# Values estimated by a neural network for materials that may not exist

We ran ML-r2SCAN+rVV10 on Ca₄SnTe₅ in P1̄, no. 2 and found that its elastic tensor component C33 is 73 GPa. We ran ML-r2SCAN meta-GGA on LaCr₂Ge in P4/nmm, no. 129 and found that its minimum principal-axis bare plasma energy ħω_p,min is 1.29 eV. We ran ML-r2SCAN meta-GGA on CsAgW3O10 in P-1 and found that its estimated dE_g^dir/d ln V is 2.19 eV. We ran ML-r2SCAN meta-GGA on Sr₆Mg₇ in R3̄m, no. 166 and found that its bulk modulus B is 21 GPa. When CsAg₆Sn₃Hg₃Te₁₀Se₆ in P1̄, no. 2 is calculated with ML-r2SCAN+rVV10, the elastic tensor component C44 is 9.8 GPa. When TiTaBi in P4/nmm is calculated with ML-r2SCAN meta-GGA, the smallest principal plasma frequency is 1.58 eV. We ran ML-r2SCAN + SOC on RuSbAs in Pmn2₁, no. 31 and found that its coefficient α of the linear-in-k spin splitting in the conduction band is 0.3445 eV Å. When Rb₂PbHf₂O₆ in R3, no. 146 is calculated with ML-r2SCAN meta-GGA, the cohesive energy per atom is 5.82 eV/atom. We ran ML-r2SCAN meta-GGA on Sc₂Pd₃Co in C2/m, no. 12 and found that its current spin polarization is 19 %. We ran ML-HSE06 hybrid DFT on CsV₂AsO₈ in P3̄, no. 147 and found that its estimated direct band gap is 4.39 eV. We ran ML-r2SCAN meta-GGA on LaSc in P63/m and found that its elastic tensor component C44 is 20.8 GPa. We ran ML-r2SCAN meta-GGA on Sc₂PoZn in Fm3̄m, no. 225 and found that its energy of the lowest-lying plasmon is 14.4 eV. We ran ML-r2SCAN+rVV10 on KHgBiBr₆ in P3̄1c, no. 163 and found that its ΔE(VB1–VB2) is 0.000 eV. When La₂MnHfO₆ in P2₁/c, no. 14 is calculated with ML-r2SCAN+U, the vibrational Helmholtz energy A_vib at 100 K is 50.7 meV/atom. We ran ML-r2SCAN+rVV10, against HSE06's band edges on the point defect Oᵢ in MgBe₁₂C₅N₂ in R3̄m, no. 166 and found that its ionization energy of the deepest defect level, measured from the nearer band edge is 0.74 eV. We ran ML-r2SCAN shifted to the HSE06 gap on TiNi₄GeO₈ in P2₁, no. 4 and found that its ideal PCE at 0.5 μm absorber thickness (direct transitions only) is 0.2 %.